Formula, Space group, Method, Estimated band gap [eV]
GaBrF6, P21, ML-HSE06, 5.19
tetragonal Lu2ZrAl2C3O6, P43, ML-DD-RSH-CAM with spin-orbit coupling, 2.59
orthorhombic Cs2Cu2HgTe4, Ibam, ML-HSE06, 0.00
NaSbF4, I4/mcm, ML-GW (G₀W₀@r²SCAN), 7.15